| Crystal | Space group | Functional | Reflectance (650 nm) [%] |
|---|---|---|---|
| Au2Mg3Ni2 | C2/m | ML-r2SCAN meta-GGA | 60.6 |
| Al2P4Pb8Sb4Tb3 | Pmmn | ML-r2SCAN meta-GGA | 54.1 |